ML-r2SCAN predicts that Hf5In6Ga (Immm) has a cohesive energy with spin-orbit coupling of 4.1 eV/atom.
ML-HSE06 predicts that a substitutional tungsten impurity at the indium site (W_In) in AgCdInSe3 (Cm) (remark: further charges may be stable) has a transition level below conduction band (+1/0) of 0.1 eV.
ML-r2SCAN+U predicts that MgNiTi2O6 (Cmmm) has a reflectance below the gap of 0.15.
ML-r2SCAN shifted to the HSE06 gap gives LaP3O9 (lanthanum polyphosphate) (C222_1) a birefringence at 589 nm of 0.03.
ML-r2SCAN predicts that Ag3PdSc3O8 (Cc) has a density of 5.5 g/cm³.
ML-r2SCAN + spin-orbit coupling gives K2SnB4N2O6 (P21/c) a valence spin splitting of 0.0 meV.
ML-r2SCAN gives Sr2Si5N8 (Cc) a highest longitudinal phonon frequency at gamma of 1137 cm-1.
ML-r2SCAN predicts that HoAl3O3 (P3) has a states at Fermi level of 0.07 per eV per atom.